Crystal & Symmetry & Case & Method & Remark & Result \\
\hline
Ba2U3Ti3C3O20 & P21/c & - & ML-DFT-HSE06 & - & electronic permittivity 3.88 \\
monolayer MoSSe (S side down) on Td-WTe2 & - & - & ML-r²SCAN+rVV10 with HSE06 band edges & this method failed a lab check & electron barrier 0.33 eV \\
amorphous Si0.69P0.17Ti0.14O2.085 & - & - & ML-r²SCAN+rVV10 & a learned potential made the glass & Young's modulus 61 GPa \\
Ca2MgP2 & P-1, #2 & - & ML-r²SCAN+rVV10 & - & mean electron mass 0.65 electron masses \\
SnS2(0001) covered by LuTaO4(010) & - & - & ML-r²SCAN+rVV10 with HSE06 band edges & - & valence offset (film less substrate) -1.41 eV \\
(110)-oriented VW3 surface & Fm-3m, #225 & - & ML-RPBE & - & adsorption energy of O by RPBE -1.79 eV \\
(12-35)-oriented CsNa6P7S14Sc14 surface & R-3, #148 & - & ML-r²SCAN+rVV10 & - & surface energy 0.74 J/m² \\
LaAl0.25In0.75O3/PbTi0.25Ge0.75O3 heterojunction, strained to SrTiO3 (001) & - & - & an ML model of a dielectric-dependent hybrid+SOC & this method failed a lab check & electron barrier from the first layer into the second -2.04 eV \\
B2NiO6Po & R-3, #148 & - & ML-DFT-r2SCAN & - & estimated band gap 3.02 eV \\
Ag2GeS3(100) covered by SrBiO3(011) & - & - & ML-r²SCAN+rVV10 with HSE06 band edges & - & valence offset (film less substrate) 0.29 eV \\
Mo4O11Zn4 & P21, #4 & - & ML-r²SCAN+U & - & energy of formation -1.83 eV per atom \\
Br3CuMn & R-3, #148 & - & ML-r²SCAN+U+rVV10 & - & estimated band gap 2.49 eV \\
amorphous Ga0.56Y0.29Ta0.15OxNy (N/(N+O) = 0.38) & - & - & ML-DFT-r2SCAN & a learned potential made the glass & formation energy -2.09 eV/atom \\
iridium in nickel at 500 K & - & - & ML-DFT-r2SCAN & - & free energy of segregation to grain boundaries -0.21 eV \\
KNb3O8 (potassium triniobate) & C2/c, #15 & - & ML-DFT-r2SCAN & - & hole mass 5.1 m_e \\
amorphous K0.39Al0.35Si0.26O1.24 & - & - & ML-r²SCAN with HSE06's shift & a learned potential made the glass; this method failed a lab check & estimated Tauc gap 5.39 eV \\
Ba3C12O2 & P-3m1, #164 & neutral oxygen monovacancy (V_O), O-rich & ML-DFT-r2SCAN & - & defect formation energy 4.98 eV \\
(111)-oriented AuReTa6 surface & Pm-3, #200 & - & an ML model of the study of adsorption in HSE06 (starting from r²SCAN's structures) & - & adsorption energy of CO by HSE06 -2.96 eV \\
amorphous Zr0.7Ta0.25Al0.05O2.1 & - & - & ML-DFT-r2SCAN & a learned potential made the glass & static dielectric constant 22.0 \\
GaSb/In0.25Al0.5Ga0.25As0.0625P0.9375 heterojunction, strained to InP (001) & - & - & ML-HSE06+SOC & this method failed a lab check & hole barrier from the first layer into the second 1.25 eV \\
Al3Ir2 & P-3m1, #164 & - & ML-DFT-r2SCAN & - & bulk modulus 188 GPa \\
(0001)-oriented MnO6SnZn2 surface & R-3m, #166 & from the bulk band edges & ML-DFT-HSE06 & - & ionization potential 7.40 eV \\
amorphous Sc0.51La0.29Hf0.2OxNy (N/(N+O) = 0.5) & - & - & ML-DFT-r2SCAN & a learned potential made the glass & static dielectric constant 25.5 \\
CaNi2P4 & I4/mmm, #139 & - & ML-DFT-r2SCAN & - & estimated band gap 0.00 eV \\
TiS3(001) covered by SrTiO3(100), lattice match 3 & - & - & ML-r²SCAN+rVV10 with HSE06 band edges & - & valence offset (film less substrate) -0.40 eV \\
In2O5Rh5Ta4 & P4/mbm, #127 & - & ML-r²SCAN, from the Fermi surface & - & mean plasma frequency 3.10 eV \\
AgF12Ta2 & P-1, #2 & - & ML-r²SCAN+rVV10 & - & hole mass 23.1 m_e \\
Fm-3m Na2O(111) on F-43m CdTe(110) & - & - & ML-r²SCAN+rVV10 with HSE06 band edges & - & valence offset (film less substrate) 0.31 eV \\
amorphous Si77Al20Ca3 oxide & - & - & ML-r²SCAN+rVV10 & a learned potential made the glass & formation energy -3.01 eV/atom \\
Cs4CuIrSn9 & Fmm2, #42 & - & ML-r²SCAN+rVV10 & - & bulk modulus 15.5 GPa \\
GeMnRh7TlZn & Fm-3m, #225 & - & ML-DFT-r2SCAN & - & bulk modulus 203 GPa \\
Y2W3O12 (yttrium tungstate) & Pbcn, #60 & tungsten self-interstitial (W_i), in the growth that favours it most & ML-r²SCAN with HSE06 band edges & further charges may be stable & formation energy with Fermi level in mid gap 4.52 eV \\